GeIn₂O₆Sr [#45] | ML-DFT-HSE06 | predicted band gap: 3.18 eV